crystal  space group  case  functional  remark  result
La2Cu4POs  Pmma  -  ML-hybrid DFT (HSE06)  -  estimated band gap 0.0 eV
La$_{2}$Te$_{4}$SeO$_{14}$  P$\bar{1}$  -  ML-DFT (r2SCAN)  -  hole mass 6 m_0
KNa$_{2}$TlI$_{4}$  P2/m  -  ML-hybrid DFT (HSE06)  -  estimated band gap 3.9 eV
C18H32N4O4  P-1  at 300 K  ML-DFT (r2SCAN)  -  phonon thermal conductivity of the isotopically pure crystal 1.7 W/(m K)
CsNa$_{3}$TiO$_{4}$  P$\bar{1}$  -  ML-DFT (r2SCAN)  -  conduction-band effective mass 0.5 m_0
YZrRu$_{2}$  P4/mmm  (113) surface  ML-r2SCAN+rVV10  -  E$_{vac}$ − E$_{F}$ 3.4 eV
gold(001) on top of ruthenium dioxide (101)  -  -  ML-r2SCAN+rVV10  this method failed a lab check  interfacial cleavage energy 1.3 J/m^2
β-Al$_{0.5}$In$_{0.25}$Ga$_{1.25}$O$_{3}$–β-(Al$_{0.375}$Ga$_{0.625}$)$_{2}$O$_{3}$ heterointerface on a (010) β-In$_{0.5}$Ga$_{1.5}$O$_{3}$ substrate  -  -  an ML model of a dielectric-dependent hybrid + SOC  this method failed a lab check  E$_{v}$(β-Al$_{0.5}$In$_{0.25}$Ga$_{1.25}$O$_{3}$) - E$_{v}$(β-Al$_{0.75}$Ga$_{1.25}$O$_{3}$) 0.1 eV
YScMg4  Immm  neutral Mg vacancy, Mg-rich  ML-DFT (r2SCAN)  -  defect formation enthalpy ΔH$_{f}$ 1.2 eV
La3Ag6In2  Im-3m  (110) surface  ML-DFT (r2SCAN)  -  E$_{vac}$ − E$_{F}$ 3.5 eV
Si12PdGa3  P4/mmm  -  ML-DFT (r2SCAN)  -  Drude plasma energy ħΩ_p 3.7 eV
amorphous Si-Te-Hf (35 at.% Te and 15 at.% Hf, balance Si)  -  -  ML-r2SCAN with HSE06's shift  a learned potential made the glass; this method failed a lab check  estimated Tauc optical gap 1.2 eV
BaY$_{2}$S$_{4}$  Pnma  -  ML-r2SCAN+rVV10  -  conduction-band effective mass 0.5 m_0
aluminum(100)/zinc metagermanate (0001) interface  -  -  ML-r2SCAN+rVV10  this method failed a lab check  work of separation (WoS) 1.0 J/m^2
pentatungsten trisilicide on top of silicon(100)  -  -  ML-r2SCAN with HSE06 band edges  this method failed a lab check  barrier height Φ$_{Bn}$ 0.6 eV
SrPt$_{2}$O$_{3}$  Pcca  platinum–strontium anti-site defect pair, charge: 0  ML-r2SCAN+rVV10  -  energy required to interchange two atoms on nearby lattice sites 4.6 eV